a ScB2 contact to β-Ga2O3(001) was studied in ML-DFT-r2SCAN, where its interfacial energy σ equals -1.56 J m-2. Within ML-DFT-r2SCAN, a GdB2 contact to Ge(001) is found to have an interfacial energy σ of 0.35 J m-2. Within ML-DFT-r2SCAN, a ScGa2 contact to Ga2AsSb(110) is found to have an interfacial energy σ of 0.57 J m-2. a ZrNi2Ga contact to ZnS(001) was studied in ML-DFT-r2SCAN, where its interfacial energy σ equals -0.12 J m-2. a Co2Si contact to α-Ga2O3(0001) was studied in ML-DFT-r2SCAN, where its interfacial energy σ equals 1.40 J m-2. Pd2B on ZnS(001) was studied in ML-DFT-r2SCAN, where its interfacial energy σ equals 1.01 J m-2. a PdSb2 contact to β-Ga2O3(100) was studied in ML-DFT-r2SCAN, where its interfacial energy σ equals 1.43 J m-2. Within ML-DFT-r2SCAN, an YCu2 contact to 4H-SiC(0001) is found to have an interfacial energy σ of 1.21 J m-2. Within ML-DFT-r2SCAN, a ZrNi contact to BP(110) is found to have an interfacial energy σ of 0.48 J m-2. Within ML-DFT-r2SCAN, a NbPt2 contact to N-terminated diamond(110) is found to have an interfacial energy σ of 5.07 J m-2. TaNi3 on Si(001), with segregated B was studied in ML-DFT-r2SCAN, where its interfacial energy σ equals 0.44 J m-2. a TiB contact to InAlAs2(001) was studied in ML-DFT-r2SCAN, where its interfacial energy σ equals 1.18 J m-2. a WIr contact to AlSb(110) was studied in ML-DFT-r2SCAN, where its interfacial energy σ equals 0.79 J m-2. a ScGa2 contact to InP(001) was studied in ML-DFT-r2SCAN, where its interfacial energy σ equals 0.09 J m-2. Within ML-DFT-r2SCAN, a Be contact to SiGe(110) is found to have an interfacial energy σ of 1.66 J m-2. a NbCrN contact to GaN(0001) was studied in ML-DFT-r2SCAN, where its interfacial energy σ equals 0.00 J m-2. an ErBi contact to Si(001) was studied in ML-DFT-r2SCAN, where its interfacial energy σ equals 0.85 J m-2. VIr3 on AlN(0001) was studied in ML-DFT-r2SCAN, where its interfacial energy σ equals 2.54 J m-2. Within ML-DFT-r2SCAN, a Cd contact to InAs(110) is found to have an interfacial energy σ of 0.48 J m-2. Within ML-DFT-r2SCAN, ZrCu5 on AlAs(110) is found to have an interfacial energy σ of 0.77 J m-2. Within ML-DFT-r2SCAN, a Pt2Si contact to 6H-SiC(0001) is found to have an interfacial energy σ of 1.35 J m-2. a V5Si3 contact to InAlP2(110) was studied in ML-DFT-r2SCAN, where its interfacial energy σ equals 1.38 J m-2. an Ir contact to GaP(001) was studied in ML-DFT-r2SCAN, where its interfacial energy σ equals 0.80 J m-2. an YB2 contact to InGaAs2(001) was studied in ML-DFT-r2SCAN, where its interfacial energy σ equals 0.15 J m-2.